Machine-learning estimates, not calculations

film of Ta4N5(100) (I4/m) on Cr3Si(100) (Pm-3n) by estimated r2SCAN+rVV10 -> interface separation energy 3.35 J m-2
film of Tb(10-11) (P63/mmc) on Li2CeP2(0001) (P-3m1) by estimated r2SCAN+rVV10 (remark: this method failed a lab check: work of separation) -> interface separation energy 1.71 J m-2
film of AlTi4N3(0001) (P63/mmc) on WSi2(110) (I4/mmm) by estimated r2SCAN+rVV10 -> interface separation energy 5.21 J m-2
film of Zr(10-10) (P63/mmc) on HfB2(10-11) (P6/mmm) by estimated r2SCAN+rVV10 -> interface separation energy 4.02 J m-2